These calculated values have been blurred a little, so none is exact

Crystal; Symmetry; Case; Method; Remark; Result
3C-SiC; -; B_Si-B_Si pair; approximate HSE06; -; complex binding energy for total charge -2 -0.71 eV
bixbyite In2O3; -; Si substituting for In paired with a vacant In site; approximate HSE06; the host may rearrange around Si_In–v_In(+1); complex binding energy with E_F at mid-gap 1.27 eV
HfZrO4; Pc; Si in place of one Hf atom next to substitutional Sr on the Hf sublattice, an ordered alloy; approximate HSE06; the host may rearrange around Si_Hf–Sr_Hf(0); fixed-charge binding energy (q = 0) 1.93 eV
monoclinic ZrO2; -; Ge on the Zr site paired with substitutional N on the O sublattice; approximate HSE06; -; binding energy (positive if they attract) (Ge_Zr(0) + N_O(+1) → Ge_Zr–N_O(+1)) 1.13 eV
monoclinic HfO2; P21/c; substitutional scandium on the hafnium sublattice paired with scandium at a hafnium site; approximate HSE06; -; binding energy (positive if they attract) (Sc_Hf(0) + Sc_Hf(0) → Sc_Hf–Sc_Hf(0)) 0.92 eV
θ-Al2O3; -; nearest-neighbour configuration of a single F atom replacing O and the Ga_Al substitutional defect; approximate HSE06; -; binding energy (positive if they attract) (Fermi level at the valence band's top) 0.32 eV
wurtzite GaN; -; As on the N sublattice adjacent to Fe at a site normally held by Ga; approximate HSE06; -; binding energy for all-neutral constituents 0.25 eV
wurtzite AlN; P63mc; one Zr atom in place of a host Al atom with the C_N substitutional defect as its nearest neighbour; approximate HSE06; -; complex binding energy, C_N(+1) + Zr_Al(+1) + h⁺ → C_N–Zr_Al(+3) -0.15 eV
β-Si3N4; -; P_Si-Si_N pair; approximate HSE06; "P_Si–Si_N(-1) can rearrange into a lower defect; P_Si–Si_N can rearrange into a lower defect"; binding energy with the Fermi level at mid-gap 2.13 eV
β-Ga2O3; -; Sn on Ga's site next to Sn on Ga's site; approximate HSE06; -; complex binding energy with E_F at mid-gap -0.67 eV
silicon; -; substitutional As on the Si site with N occupying one Si site as its nearest neighbour; approximate HSE06; -; E_B (neutral) 1.36 eV
zircon-type HfSiO4; -; Y in place of one Hf atom paired with a H interstitial; approximate HSE06; -; binding energy of the neutral pair 6.22 eV
rutile GeO2; P42/mnm; Al on the Ge sublattice as a nearest neighbour of a single F atom replacing O; approximate HSE06; -; charge-neutral pair binding energy 3.8 eV
cubic BN; -; substitutional C on the N site directly beside a single H interstitial; approximate HSE06; -; binding energy (positive if they attract) (C_N(-1) + H_i(-1) → C_N–H_i(-2)) -1 eV
zinc-blende GaAs; -; Si on As's site next to Si on Ga's site; approximate HSE06; -; binding energy of the neutral pair 2.11 eV
α-quartz SiO2; -; 1NN complex of As at a site normally held by Si with a vacancy left by a missing Si atom; approximate HSE06; As_Si–v_Si(+1) may not be converged; binding energy (attraction positive) for As_Si(+1) + v_Si(0) → As_Si–v_Si(+1) 1.2 eV